Surrogate-model predictions

ScPd₃ (100) [Pm3̄m] on TiW (100) [Fd3̄m] [bcc (100)] by ML-estimated r²SCAN+rVV10 → work of separation 4.2 J/m²
V₃S (100) [I4̄2m] on V₂B₃ (010) [Cmcm] by ML-estimated r²SCAN+rVV10 → work of separation 4.62 J/m²
Pd₂B (010) [Pnnm] on Sc₅Si₃ (101̄0) [P6₃/mcm] by ML-estimated r²SCAN+rVV10 → work of separation 3.71 J/m²
P6/mmm BaAg5(0001) on P63/mmc TiSe(10-10) by ML-estimated r²SCAN+rVV10 → work of separation 1.02 J/m²
SrNbO₃ (100) [Pnma] on K₂HgO₂ (001) [I4/mmm] by ML-estimated r²SCAN+rVV10 (remark: this method failed a lab check: work of separation) → work of separation 0.63 J/m²
Ti₂GaN (0001) [P6₃/mmc] on ScGe₂ (021) [Cmcm] by ML-estimated r²SCAN+rVV10 → work of separation 3.89 J/m²
TlI (010) [Cmcm] on InF₃ (011̄2) [R3̄c] by ML-estimated r²SCAN+rVV10 → work of separation 0.41 J/m²
TiSi (110)–Ir (001) interface by ML-estimated r²SCAN+rVV10 (remark: this method has passed no lab check, and failed one on pairs that react) → work of separation 4.81 J/m²
ScPO₄ (100) [I4₁/amd] on HfSiO₄ (100) [I4₁/amd] by ML-estimated r²SCAN+rVV10 → work of separation 2.36 J/m²
ThS₂ (001) [Pnma] on SnSb₂Te₄ (0001) [R3̄m] by ML-estimated r²SCAN+rVV10 → work of separation 0.47 J/m²
P63/mmc Ti2GaN(0001) on Pnma Fe3C(010) by ML-estimated r²SCAN+rVV10 → work of separation 4.9 J/m²
Cu (111) [Fm3̄m] on TaB (001) [Cmcm] by ML-estimated r²SCAN+rVV10 → work of separation 3.79 J/m²